BaTi$_{0.5}$Ge$_{0.5}$O$_3$/NaTa$_{0.5}$Sb$_{0.5}$O$_3$ heterojunction on a (001) KTaO$_3$ substrate
functional: an ML model of a dielectric-dependent hybrid + SOC
remark: this method failed a lab check
electron barrier from the first layer into the second: 0.04 eV

amorphous Ti52Ni32Ta16
functional: ML-r2SCAN
remark: a learned potential made the glass
formation energy: -0.12 eV/atom

hexagonal NbAu$_2$(10-10) on zinc-blende ZnTe(100)
functional: ML-r2SCAN+rVV10
remark: this method failed a lab check
work of separation: 2.13 J/m²

Ga$_2$Ni$_2$MoO$_7$ in C2/c, No. 15, (1 1 0) slab
functional: ML-r2SCAN
ionization potential: 4.84 eV